amorphous Al37.2Y2.8O60 was studied in ML-DFT (r2SCAN) (remark: a learned potential made the glass), where its energy of formation per atom equals -3.16 eV/atom.
Within ML-r²SCAN+D3, amorphous GaSbTeSe (atomic ratio Ga:Sb:Te:Se = 20:7:54:19) (remark: a learned potential made the glass) is found to have an energy of formation per atom of -0.18 eV/atom.
amorphous SiTeSe (atomic ratio Si:Te:Se = 22:73:5) was studied in ML-r²SCAN+D3 (remark: a learned potential made the glass), where its energy of formation per atom equals 0.02 eV/atom.
Within ML-DFT (r2SCAN), amorphous Si69Mg31 oxynitride with 34% N (remark: a learned potential made the glass) is found to have an energy of formation per atom of -2.23 eV/atom.
amorphous Ga67La33 oxide was studied in ML-DFT (r2SCAN) (remark: a learned potential made the glass), where its energy of formation per atom equals -2.71 eV/atom.
Within ML-r²SCAN+D3, amorphous SiSbTeSe (atomic ratio Si:Sb:Te:Se = 12:3:71:14) (remark: a learned potential made the glass) is found to have an energy of formation per atom of 0.01 eV/atom.
amorphous Si–Mg–O–N (35.9 at.% Si, 1.9 at.% Mg, 39.2 at.% O and 23 at.% N) was studied in ML-DFT (r2SCAN) (remark: a learned potential made the glass), where its energy of formation per atom equals -2.12 eV/atom.
Within ML-r²SCAN+D3, amorphous GeAsTeSe (atomic ratio Ge:As:Te:Se = 18:26:52:4) (remark: a learned potential made the glass) is found to have an energy of formation per atom of 0.08 eV/atom.
melt-quenched amorphous magnesium yttrium oxide (Y/(Mg+Y) = 0.45) was studied in ML-DFT (r2SCAN) (remark: a learned potential made the glass), where its energy of formation per atom equals -3.14 eV/atom.
amorphous Si13.1La10.5Al8.6Y5.2O62.6 was studied in ML-DFT (r2SCAN) (remark: a learned potential made the glass), where its energy of formation per atom equals -3.36 eV/atom.
amorphous Al15.6Y12.5Si8.4Ti1.5O62 was studied in ML-DFT (r2SCAN) (remark: a learned potential made the glass), where its energy of formation per atom equals -3.33 eV/atom.
Within ML-DFT (r2SCAN), amorphous Si13.3Ti11.2Al10.5O64.9 (remark: a learned potential made the glass) is found to have an energy of formation per atom of -3.01 eV/atom.